Estimates, from a fitted model

Columns: ML-estimated energy of formation [eV/atom]; ML-estimated bulk modulus B [GPa]; ML-estimated melting point [K]; ML-estimated Debye temperature θ_D [K]
NbTe = -0.40 96 1876 271
ZrC0.51O0.49 = -2.05 216 2967 567
GeSb = -0.02 40.8 716 218
SW2 = -0.30 170 2124 276
Ca3CrO6 = -2.78 81 1618 439
Ge3As5 = -0.08 36.3 886 257
Fm-3m ScCl = -1.73 39.6 1321 313
Ho4Ag6Te3O15 = -1.88 83 1360 259
Cd2Ge = 0.01 59 711 231
MnRu = -0.09 193 1870 420
CuGa2O4 = -1.85 181 1599 517
P21/c H4Si = 0.02 3.72 111 227
CeSi6 = -0.26 98 1368 448
Sr4Sb3 = -1.15 37.9 1719 194
ScInS3 (R3c, #161) = -1.44 69 1413 291
Re2O3 = -1.28 258 1673 426
Ga0.35Sb1.65Se0.015 = -0.07 42.3 692 211
PdPb3 = -0.17 58 685 134
ScClO = -3.34 42.5 1757 358
Cu4Pd3 = -0.12 158 1293 307
SrPC2 (R-3m, #166) = -0.27 44.1 1258 286
Mg2Ti = -0.01 59 1170 411
AlSi = 0.00 83 956 504
OSe2Sm2 = -2.77 82 1876 253